Estimated by a model fitted to DFT

Within ML-HSE06, a complex of a rhenium atom occupying a zirconium site and substitutional tantalum on the zirconium sublattice in monoclinic ZrO2 (remark: shallow levels aren't counted) is found to have a transition level above valence band (0/-1) of 4.67 eV.